Surrogate-model predictions

In(101) on BN(0001) (layered boron nitride structure) was studied in estimated r2SCAN+rVV10 (remark: this method failed its lab check), where its ideal work of separation equals 0.27 J m-2. Within estimated r2SCAN+rVV10, Li(110)/ZrN(110) (rock salt structure) (remark: this method has passed no lab check, and failed one on pairs that react) is found to have an ideal work of separation of 2.3 J m-2. Within estimated r2SCAN+rVV10, CsCl-type SmRh(110)/Ruddlesden-Popper Ba2ZrS4(001) (remark: this method failed a lab check: work of separation) is found to have an ideal work of separation of 1.31 J m-2. Within estimated r2SCAN+rVV10, L12 Ni3Si(111)/hexagonal K3As(0001) (remark: this method failed a lab check: work of separation) is found to have an ideal work of separation of 0.87 J m-2. Within estimated r2SCAN+rVV10, NaCl-type NdTe(100)/hexagonal ScB2(10-11) is found to have an ideal work of separation of 1.6 J m-2. Within estimated r2SCAN+rVV10, orthorhombic Fe3Al2Si4(001)/fcc Pt(111) is found to have an ideal work of separation of 4.76 J m-2. Within estimated r2SCAN+rVV10, hcp Er(10-11)/MoSi2-type TaNi2(001) is found to have an ideal work of separation of 3.9 J m-2. Within estimated r2SCAN+rVV10, cubic TmAu(110)/tetragonal NiSi3P4(102) (remark: this method failed a lab check: work of separation) is found to have an ideal work of separation of 2.34 J m-2. Within estimated r2SCAN+rVV10, hexagonal CuS(0001)/tetragonal Nb5Se4(110) is found to have an ideal work of separation of 1.39 J m-2. bcc Na(100)/cubic AlP(110) was studied in estimated r2SCAN+rVV10 (remark: this method failed a lab check: work of separation), where its ideal work of separation equals 0.75 J m-2. Fm-3m SrO(100) on Pnma SrHfO3(010) was studied in estimated r2SCAN+rVV10, where its ideal work of separation equals 1.2 J m-2. Within estimated r2SCAN+rVV10, orthorhombic SrSn(010)/monoclinic NbSe3(001) is found to have an ideal work of separation of 1.13 J m-2. Within estimated r2SCAN+rVV10, hexagonal Nb5N6(10-10)/C15 YRh2(110) is found to have an ideal work of separation of 3.49 J m-2. tetragonal Fe2B(001)/orthorhombic HfSi(001) was studied in estimated r2SCAN+rVV10, where its ideal work of separation equals 3.82 J m-2. orthorhombic Hf3AlN(001)/rhombohedral RbNdSe2(10-14) was studied in estimated r2SCAN+rVV10 (remark: this method failed a lab check: work of separation), where its ideal work of separation equals 1.2 J m-2. I-4 Zr3Te(110) on Pnma CaZrO3(100) was studied in estimated r2SCAN+rVV10 (remark: this method failed a lab check: work of separation), where its ideal work of separation equals 2.14 J m-2. Within estimated r2SCAN+rVV10, orthorhombic TiSi(001)/hexagonal Dy(10-10) is found to have an ideal work of separation of 2.76 J m-2. Within estimated r2SCAN+rVV10, Zn(0001) on ZrO2(001) (tetragonal zirconia structure) (remark: this method failed a lab check: a work of adhesion's change between two substrates) is found to have an ideal work of separation of 0.48 J m-2. tetragonal NbP(101)/cubic AgBr(110) was studied in estimated r2SCAN+rVV10 (remark: this method failed a lab check: work of separation), where its ideal work of separation equals 1.5 J m-2. cubic HoTe(100)/half-Heusler ZrCoBi(100) was studied in estimated r2SCAN+rVV10 (remark: this method failed a lab check: work of separation), where its ideal work of separation equals 1.92 J m-2. AgMg(110)/TiO2(001) (brookite structure) was studied in estimated r2SCAN+rVV10 (remark: this method failed a lab check: a work of adhesion's change between two substrates), where its ideal work of separation equals 1.15 J m-2. Within estimated r2SCAN+rVV10, MAX-phase Ti2AlN(0001)/antifluorite K2Te(111) (remark: this method failed a lab check: work of separation) is found to have an ideal work of separation of 1.01 J m-2. Within estimated r2SCAN+rVV10, cubic Si(111)/tetragonal BaTiO3(100) is found to have an ideal work of separation of 1.67 J m-2. Within estimated r2SCAN+rVV10, α-Al(100)/orthorhombic CsCuO(110) (remark: this method failed a lab check: work of separation) is found to have an ideal work of separation of 0.41 J m-2. Within estimated r2SCAN+rVV10, Pm-3m ZrIr3(100) on C2/m Y2Si2O7(110) (remark: this method failed a lab check: work of separation) is found to have an ideal work of separation of 1.59 J m-2. cubic Pd16S7(110)/tetragonal HgI2(001) was studied in estimated r2SCAN+rVV10 (remark: this method failed a lab check: work of separation), where its ideal work of separation equals 1.15 J m-2. Within estimated r2SCAN+rVV10, tetragonal MoSi2(001)/α-Ga(100) is found to have an ideal work of separation of 1.79 J m-2. Within estimated r2SCAN+rVV10, Fm-3m Cu(111) on I4/mcm KInTe2(100) (remark: this method failed a lab check: work of separation) is found to have an ideal work of separation of 0.8 J m-2. cubic Mo3Si(100)/bcc Mo(110) was studied in estimated r2SCAN+rVV10, where its ideal work of separation equals 4.73 J m-2. Within estimated r2SCAN+rVV10, hexagonal AlB2(10-11)/cubic LaZn(110) is found to have an ideal work of separation of 2.32 J m-2. Within estimated r2SCAN+rVV10, α-Ta(100)/trigonal SrMg2Bi2(0001) (remark: this method failed a lab check: work of separation) is found to have an ideal work of separation of 1.78 J m-2. tetragonal TiSb2(101)/tetragonal Zr3Te(110) was studied in estimated r2SCAN+rVV10, where its ideal work of separation equals 3.56 J m-2.